A fitted model's guesses for materials that may not exist (not simulated directly).

| crystal | space group | system | functional | remark | result |
|---|---|---|---|---|---|
| KNbO<sub>3</sub>/Ba<sub>0.5</sub>Sr<sub>0.5</sub>Sn<sub>0.5</sub>Ti<sub>0.5</sub>O<sub>3</sub> interface, coherently strained to (001)-oriented KNbO<sub>3</sub> | - | - | an ML model of a dielectric-dependent hybrid with spin–orbit coupling | this method failed a lab check | valence band offset E<sub>v</sub>(first layer) − E<sub>v</sub>(second layer) 0.26 eV |
| Cl6 Cs1 In1 U1 | P-31c | - | ML-r²SCAN+U | - | hole effective mass m<sub>p</sub>* 7.6 m_e |
| orthorhombic SiS<sub>2</sub>(010)/rhombohedral RhF<sub>3</sub>(10-14) junction | - | - | ML-r²SCAN+rVV10 | this method failed a lab check | work of interfacial separation 0.88 J/m² |
| As2 Ga1 K3 | P-1 | interstitial Ga, at the allowed chemical potentials that minimize its formation energy | ML-r²SCAN+rVV10 with HSE06 band edges | further charges may be stable | formation energy for E<sub>F</sub> in the middle of the band gap 1.17 eV |
| F6 In1 Mn1 Mo1 | P-31c | (10-12) slab, from the bulk band edges | ML-r²SCAN+U | - | ionisation energy 5.74 eV |
| tetragonal CsN<sub>3</sub>(100)/cubic MgO(100) junction, lattice match 2 | - | - | ML-r²SCAN+rVV10 | this method failed a lab check | work of interfacial separation 0.37 J/m² |
| NaGaTe2 | Pmc21 | Na and Ga on each other's sites, charge: 0 | ML-r²SCAN | - | defect formation energy E<sub>form</sub> of a closely spaced antisite pair 1.21 eV |
| O2 Pt1 | Pbca | (001) slab | ML-r²SCAN | - | E<sub>surf</sub> 1.43 J/m² |
| FeGe in contact with CdZnTe<sub>2</sub>(001) | - | - | ML-r²SCAN | - | specific interface energy γ<sub>i</sub> 1.49 J/m² |
| SrGe in contact with GaN(0001) | - | - | ML-r²SCAN with HSE06 band edges | this method failed a lab check | barrier height Φ<sub>Bn</sub> 0.41 eV |
| C2 Co2 Li1 Na4 O10 | P1 | - | ML-HSE | - | estimated band gap E<sub>g</sub> 2.36 eV |
| Ge2 La6 S14 Ti1 | P3 | F at the S position | ML-r²SCAN with HSE06 band edges | further charges may be stable | charge-state transition level (0/-) referenced to the VBM 1.06 eV |
| β-Al<sub>1.25</sub>In<sub>0.5</sub>Ga<sub>0.25</sub>O<sub>3</sub>/β-(Al<sub>x</sub>Ga<sub>1−x</sub>)<sub>2</sub>O<sub>3</sub> (x = 0.375) interface, coherently strained to (001)-oriented β-Al<sub>0.75</sub>In<sub>0.5</sub>Ga<sub>0.75</sub>O<sub>3</sub> | - | - | an ML model of a dielectric-dependent hybrid with spin–orbit coupling | this method failed a lab check | conduction band offset E<sub>c</sub>(second layer) − E<sub>c</sub>(first layer) 0.08 eV |
| WNi4 on 4H-SiC(0001) | - | - | ML-r²SCAN with HSE06 band edges | this method failed a lab check | barrier height Φ<sub>Bn</sub> 1.52 eV |
| C7O9Ga | Fdd2 | - | ML-HSE | - | estimated band gap E<sub>g</sub> 4.03 eV |
| a-Si<sub>0.68</sub>Mg<sub>0.21</sub>Al<sub>0.11</sub>O<sub>1.735</sub> | - | - | an ML model of a learned potential | - | density (d) 2.38 g/cm^3 |
| Al1 Au8 In2 Mg1 | C2/m | (001) slab | ML-RPBE | - | energy of hydrogen adsorption with the revised Perdew–Burke–Ernzerhof (RPBE) functional 0.28 eV |
| La2 Ni1 Rh2 | Cmce | - | ML-r²SCAN | - | ħω_p 2.44 eV |
| F6 In1 Pd1 | P-1 | - | ML-r²SCAN | - | formation enthalpy -2.09 eV/atom |
| ordered Mg<sub>0.8</sub>Cd<sub>0.2</sub>O | C2/m | - | ML-r²SCAN | - | direction-averaged phonon thermal conductivity of the isotopically pure crystal at 300 K from the Boltzmann transport equation with r2SCAN 10.4 W/(m K) |
| P63mc AlN(0001)A on Cmc21 Si2N2O(110), fit 2 | - | - | ML-r²SCAN+rVV10 with HSE06 band edges | - | valence band offset E<sub>v</sub>(film) − E<sub>v</sub>(substrate) 0.23 eV |
| Ba0.5Ca0.5Hf0.25Ti0.75O3/SrTiO3 on Ba0.5Pb0.5TiO3(001) | - | - | an ML model of a dielectric-dependent hybrid with spin–orbit coupling | this method failed a lab check | conduction band offset E<sub>c</sub>(second layer) − E<sub>c</sub>(first layer) 0.07 eV |
| In<sub>x</sub>Ga<sub>1−x</sub>P (x = 0.125)/Al<sub>0.375</sub>Ga<sub>0.625</sub>As<sub>0.9375</sub>Sb<sub>0.0625</sub> interface, coherently strained to (001)-oriented GaAs | - | - | ML-HSE06 with spin–orbit coupling | this method failed a lab check | conduction band offset E<sub>c</sub>(second layer) − E<sub>c</sub>(first layer) 0.16 eV |
| Co4Pd | C2/c | (10-1) surface | an ML model of the study of adsorption in HSE06 (starting from r²SCAN's structures) | - | DFT-HSE06 adsorption energy of atomic hydrogen -0.55 eV |
| a-S<sub>45</sub>Sb<sub>17</sub>Te<sub>38</sub> | - | - | ML-r²SCAN | a learned potential made the glass | static k value 26.0 |
| Hf1 Os1 Rh1 V1 | F-43m | (100) slab | ML-r²SCAN | - | E<sub>surf</sub> 2.52 J/m² |
| ScPO2(SeO3)2 | P21/c | interstitial P | ML-r²SCAN with HSE06 band edges | further charges may be stable | charge-state transition level (+/0) referenced to the VBM 2.96 eV |
| rhombohedral CdCl<sub>2</sub>(0001)/trigonal TiTe<sub>2</sub>(0001) junction | - | - | ML-r²SCAN+rVV10 | this method failed a lab check | work of interfacial separation 0.23 J/m² |
| amorphous Co95Y5 | - | - | ML-r²SCAN | a learned potential made the glass | formation energy 0.07 eV/atom |
| Al11 Mg1 O19 Y1 | P6<sub>3</sub>mc | - | ML-r²SCAN | - | hole effective mass m<sub>p</sub>* 3.5 m_e |
| SmPdSb | P63/mmc | neutral Sm vacancy, Sm-rich | ML-r²SCAN | - | formation energy E<sub>f</sub> 3.28 eV |
| P4mm PbTiO3(100) on Ibam SiS2(110) | - | - | ML-r²SCAN+rVV10 with HSE06 band edges | - | valence band offset E<sub>v</sub>(film) − E<sub>v</sub>(substrate) 1.43 eV |